Values estimated by a neural network for known or invented materials (not simulated directly).

ML-DFT (r2SCAN) run on BaBe(SeO4)2 in R-3 finished: hole DOS mass mdh = 8.7 m₀
ML-r2SCAN+rVV10 run on Ca1 S1 Se2 Zr1 in No. 123 finished: hole DOS mass mdh = 0.90 m₀
ML-r2SCAN+rVV10 run on Br6 K2 Po1 in No. 14 finished: hole DOS mass mdh = 5.0 m₀
ML-r2SCAN+rVV10 run on Mg1 S5 Sr4 in No. 71 finished: hole DOS mass mdh = 1.72 m₀